Within ML-DFT (r2SCAN), AgSbOS (No. 57) is found to have an estimated bandgap of 1.6 eV.
the barium palladium oxide BaPdO₂ (No. 11) was studied in ML-DFT (r2SCAN), where its estimated bandgap equals 1.2 eV.
Sr3O2 (Pmmn) was studied in ML-DFT (r2SCAN), where its estimated bandgap equals 0.0 eV.
Al₂Ti₂Ta₃Mo₅B₈C₄ (No. 38) was studied in ML-DFT-PBEsol, where its estimated bandgap equals 0.0 eV.
Within ML-DFT (r2SCAN), the lithium praseodymium neodymium telluride LiPr₃NdTe₄ (No. 123) (remark: 4f levels left out) is found to have an estimated bandgap of 0.0 eV.
the magnesium mercury telluride Mg₃HgTe₄ (No. 31) was studied in ML-r²SCAN+rVV10, where its estimated bandgap equals 1.9 eV.
Within ML-r²SCAN+rVV10, TiPoO₃ (No. 148) is found to have an estimated bandgap of 0.0 eV.
Within ML-DFT (r2SCAN), ScNbOs2 (Fm-3m) is found to have an estimated bandgap of 0.0 eV.
Within ML-DFT (r2SCAN), the niobium sulfide Nb₁₁S₁₃ (No. 47) is found to have an estimated bandgap of 0.0 eV.
the lithium mercury tantalum oxide Li₂HgTaO₄ (No. 91) was studied in ML-r²SCAN+U, where its estimated bandgap equals 3.1 eV.
the cesium telluride CsTe₄ (No. 57) was studied in ML-r²SCAN+rVV10, where its estimated bandgap equals 0.6 eV.
Within ML-r²SCAN+rVV10, C₁₁H₁₇N₃O₄Se (No. 2) is found to have an estimated bandgap of 3.1 eV.